Predictions of a model fitted to DFT for materials that may not exist (not calculations):

When amorphous Ta0.62Sc0.24Si0.14Ox is calculated with ML-DFT-r2SCAN (remark: a learned potential made the glass), the static dielectric constant ε_0 is 15.6.

We ran ML-DFT-r2SCAN on amorphous Zr–Nb–N (67 at.% Zr, 5 at.% Nb and 28 at.% N) (remark: a learned potential made the glass; the modulus is about 15% above a fully relaxed glass's) and found that its Young's modulus E is 135 GPa.

When amorphous Ba0.7Nd0.3O1.15 on 4H-SiC is calculated with ML-r2SCAN with hybrid band edges (remark: a learned potential made the glass; this method failed a lab check; 4f levels left out), the electron tunneling barrier is -0.46 eV.

We ran ML-DFT-r2SCAN on a Va_Y[0] center in orthorhombic Y2Ge5 in Pmmn (Y-rich) and found that its formation energy E_f is 4.09 eV.

When a Va_Ca[0] center in cubic Ca6Ti2O in Fm-3m (Ca-rich) is calculated with ML-DFT-r2SCAN, the formation energy E_f is 1.03 eV.

We ran ML-DFT-r2SCAN on tetragonal KBa6Nb3O13 in P4mm and found that its shear modulus is 43.8 GPa.

We ran ML-DFT-r2SCAN on hexagonal Ca3Hf9Zr4Sc8Rh6 in P-6m2 and found that its formation energy per atom is -0.36 eV atom⁻¹.

When β-AlGaO3/β-Al0.75In0.25GaO3 on β-Al0.25Ga1.75O3(−201) is calculated with an ML model of a dielectric-dependent hybrid+SOC (remark: this method failed a lab check), the ΔE_v (first layer relative to the second layer) is -0.26 eV.

When a (411) slab of tetragonal Dy2SeHg4Si2 in I4/mmm is calculated with ML-DFT-r2SCAN, the E_vac − E_F is 4.05 eV.

When amorphous Zr63Al27Hf10 oxynitride with 20% N is calculated with ML-r2SCAN+rVV10 (remark: a learned potential made the glass), the mass density is 5.51 g/cm3.

We ran ML-DFT-r2SCAN on cubic Lu2Mg2PdPt3 in Fm-3m (remark: without LO-TO splitting) and found that its highest-frequency Γ mode without LO–TO splitting is 227 cm⁻¹.

We ran ML-r2SCAN with HSE06 band edges on a F_O center in tetragonal SiO2 in I-42d (in the growth that favours it most) (remark: further charges may be stable) and found that its defect formation enthalpy with the Fermi energy at midgap is 1.05 eV.

When monolayer BiOCl on Zn(0001) is calculated with ML-r2SCAN+rVV10, the unrelaxed interfacial cleavage energy is 0.28 J m⁻².

We ran ML-r2SCAN+rVV10 with HSE06 band edges on rhombohedral bismuth selenide (0001) covered by cubic cobalt disilicide (110) (remark: this method failed a lab check) and found that its electron injection barrier is -0.68 eV.

When Sc4Mg5 in C2/m is calculated with ML-r2SCAN+rVV10, the shear modulus is 25.8 GPa.

We ran ML-DFT-r2SCAN on amorphous La0.6Ta0.29Pb0.11Ox (remark: a learned potential made the glass) and found that its static dielectric constant ε_0 is 23.7.

We ran ML-r2SCAN+rVV10 on orthorhombic Cd4Te3S in Pmm2 and found that its estimated band gap E_g is 0.91 eV.

When the a-Ti0.8Al0.2O1.9/4H-SiC interface is calculated with ML-r2SCAN with hybrid band edges (remark: a learned potential made the glass; this method failed a lab check), the electron tunneling barrier is -0.31 eV.

We ran ML-r2SCAN+rVV10 on amorphous TaPbOx (Ta:Pb = 83:17) (remark: a learned potential made the glass) and found that its mass density is 7.72 g/cm3.

When a (212) slab of tetragonal FeAgZn2 in P4/mmm is calculated with ML-DFT-r2SCAN, the r²SCAN adsorption energy of C is 2.89 eV.

We ran ML-DFT-r2SCAN on the (001) surface of Y2PtN2 in I4/mmm and found that its surface energy γ is 1.31 J m⁻².

When the interface of In0.125Ga0.875As0.6875P0.3125 with Ge0.75Si0.25 grown on AlAs0.4375P0.5625(110) is calculated with ML-HSE06+SOC (remark: this method failed a lab check), the ΔE_c (second layer relative to the first layer) is -0.22 eV.

We ran ML-DFT-r2SCAN on tetragonal Cu8ZnBe3O16 in P-4m2 and found that its electron effective mass is 1.44 m₀.

When gallium phosphide (100) contacted by iron is calculated with ML-r2SCAN with HSE06 band edges (remark: this method failed a lab check), the electron injection barrier is 1.12 eV.